Learned estimates of DFT results.

With ML-r2SCAN+rVV10, we obtain for monoclinic Sr2YInTe4 (strontium yttrium indium telluride) (space group P2/m, No. 10) a gap slope with pressure of -136 meV/GPa.

With ML-r²SCAN, we obtain for orthorhombic intermetallic V2Ru5Ti (space group Amm2, No. 38) a resistivity times mean free path of 12.0 ×10⁻¹⁶ Ω m².

Calculations on the ZnxCd1−xSe (x = 0.375)–In0.5Al0.25Ga0.25As heterointerface, pseudomorphic on GaAs(001) with ML-HSE06 + SOC yield a predicted first layer's gap of 1.55 eV.

Calculations on triclinic Ca3CdTe4 (calcium cadmium telluride) (space group P-1, No. 2) with ML-r2SCAN+rVV10 and r2SCAN yield a mean longitudinal polar phonon of 22.8 meV.

Calculations on the (11-1) facet of monoclinic Bi2(SeO4)(TeO3)2 (space group C2/c, No. 15) (from the bulk band edges) with ML-r²SCAN yield an electron affinity of 2.76 eV.

Calculations on orthorhombic intermetallic Pd5CoAl2 (space group Pbam, No. 55) with ML-r²SCAN yield a sunlight absorbed by an opaque piece of 36.6 %.

Calculations on La2CTe (space group P4/nmm) with ML-r2SCAN+rVV10 yield a width of hyperbolic range of 0.000 eV.

Calculations on monoclinic KTaGeO5 (space group P2_1/c, No. 14) with ML-r²SCAN yield a net moment of 0.000 μB/atom.

With ML-r2SCAN+rVV10, we obtain for monoclinic SrHoCd3H2O6F (space group C2, No. 5) (for T = 300 K) an isochoric heat capacity of 2.48 MJ/(m³ K).

Calculations on Pt4CuGe (space group C2/m) with ML-r²SCAN yield a sunlight absorbed by an opaque piece of 34.0 %.

Calculations on Mg3Zr5Te3O10 (space group Cm) with ML-r²SCAN yield an isochoric specific heat at 298 K of 0.398 J/(g K).

With ML-r²SCAN, we obtain for tetragonal Ba3SrLa2MnNi4 (space group P4mm, No. 99) an interband ε2 (1.5 eV) of 19.1.